Estimates, from a fitted model

# ML-estimated fundamental band gap [eV]; ML-estimated characteristic Debye temperature [K]; ML-estimated thermal conductivity [W m⁻¹ K⁻¹]; ML-estimated shear modulus [GPa]
Na₀.₀₈Li₀.₉₂Br 7.25 250 1.18 15.4
CaCuO₃Sc 3.82 450 3.87 49.5
B0.1As1.9Se3 1.87 170 1.02 12.0
BaS₆SiYb₂ 2.27 260 1.07 26.0
Zn₀.₉₅Ni₀.₀₅Te 1.91 220 5.00 21.5
NaYSe2 3.23 270 3.12 26.3
Sr₀.₅Pb₀.₅Se 1.47 210 1.04 25.8
GaO₄RhZn 2.56 470 6.2 68
Y₂Hf₀.₉Pt₀.₁S₅ 1.53 320 1.46 44.3
Eu₀.₉HgGePd₀.₁Se₄ 1.95 170 0.65 16.1
AlF0.09Cl2.91 6.92 250 1.67 10.3
Li₀.₅GePb₁.₇₅S₃.₆Se₀.₄ 1.88 200 0.58 17.5
Ba₃Mo₂N₆ 1.82 290 3.45 34.0
Zn₀.₈Al₀.₂Sb 0.68 250 3.33 32.0
GeHg₂S₄ (Pnma) 2.22 180 0.79 17.1
Sb₂Se₀.₁₅S₂.₈₅ 1.61 210 0.97 15.8
Ge₃O₁₂Sc₂Sr₃ 4.94 520 3.50 67
AsKO₅Sn 3.95 380 3.21 36.8
O₀.₉₂₃Se₀.₀₇₇ 3.62 200 1.99 5.9
Ba2TiRuO6 0.97 440 3.04 79
MgTl2SiMo3S10 1.61 240 1.21 21.6
H₁₅B₁₁SiI₆C₄ 3.55 210 2.34 7.1
Mn₀.₀₇₅Cd₀.₄₂₅In₂.₂₅Ag₀.₂₅Te₄ 0.75 160 0.91 13.7
As₃Ca₅ 1.15 310 2.14 30.2
CrAsO₄ (chromium arsenate) 3.19 540 8.7 69
F₈NaS₈Si₂ (Pbcn) 3.55 230 1.26 7.4
MgOPTb 2.21 430 4.43 63
Li₀.₁Ni₀.₉O (Fm3̄m) 3.82 600 12.7 87
Bi₀.₅₇Sb₁.₄₃Te₃ 0.16 170 1.18 19.3
Li3Te3AsO13 3.78 440 3.54 46.4
Cr0.28Re0.72O2 0.48 530 11.3 113
As₄In₄Mo₃S₇Zn 1.22 260 2.26 30.0